Output of a DFT surrogate for known or invented materials (not calculations)

ML-r2SCAN+rVV10 run on tetragonal C18H18OSi (P42nm) finished: electron band mass = 5.0 m0
ML-r²SCAN run on Cu2MnHfS4 (I-42m) finished: shear modulus μ = 17.7 GPa
ML-r²SCAN run on rhombohedral Li4TaV3O12 (R3) finished: high-frequency dielectric constant ε_∞ = 4.85
ML-r²SCAN run on Be4SbPt7Au8 (P4mm) finished: formation enthalpy = -0.30 eV per atom
ML-r2SCAN+rVV10 with HSE06 band edges run on CoAl(110) deposited on MgO(110) finished: Schottky barrier to the conduction band = 2.89 eV
ML-r2SCAN+rVV10 run on monoclinic Ga3NiTeAsS4 (P2/c), at 300 K finished: lattice thermal conductivity without isotope scattering = 7.9 W/(m K)
ML-r2SCAN+rVV10 run on amorphous zirconium magnesium yttrium oxide (Mg/(Zr+Mg+Y) = 0.24, Y/(Zr+Mg+Y) = 0.11) (remark: a learned potential made the glass) finished: energy of formation ΔE_f = -3.55 eV per atom
ML-r²SCAN run on monoclinic ZnAl2SiN4 (Cm) finished: formation enthalpy = -1.25 eV per atom